These calculated values have been blurred a little, so none is exact

Compound & Symmetry & Case & Method & Result \\
\hline
AlN & - & complex formed by B incorporated on the Al sublattice and Sc incorporated on the Al sublattice (BAl–ScAl) & approximate HSE06 & binding energy (positive if they attract) (Fermi level at the valence band's top) 0.07 eV \\
4H-SiC & P63mc & Ga on Si's site next to Ge on Si's site & approximate HSE06 & binding energy (positive if they attract) (Ga_Si(-1) + Ge_Si(0) → Ga_Si–Ge_Si(-1)) -0.11 eV \\